{"compound": "Co7Si3", "space_group": "C2/m, monoclinic", "method": "ML-r2SCAN+rVV10", "shear modulus μ [GPa]": 113}
{"compound": "Y4BeS7", "space_group": "Cm, monoclinic", "method": "ML-r²SCAN", "shear modulus μ [GPa]": 37.8}
{"compound": "TaVNiIr", "space_group": "Pmmm, orthorhombic", "method": "ML-r²SCAN", "shear modulus μ [GPa]": 104}
{"compound": "Mo3BN5", "space_group": "P-3, trigonal", "method": "ML-r²SCAN", "shear modulus μ [GPa]": 178}
{"compound": "Sc2Co6B", "space_group": "Fm-3m", "method": "ML-r²SCAN", "shear modulus μ [GPa]": 64}
{"compound": "Lu6ZnTl2", "space_group": "P-62m", "method": "ML-r²SCAN", "shear modulus μ [GPa]": 36.6}
{"compound": "TaV2Ge6", "space_group": "C222", "method": "ML-r²SCAN", "shear modulus μ [GPa]": 117}
{"compound": "S2W2NiPtGa2", "space_group": "P-4m2, tetragonal", "method": "ML-r²SCAN", "shear modulus μ [GPa]": 44.4}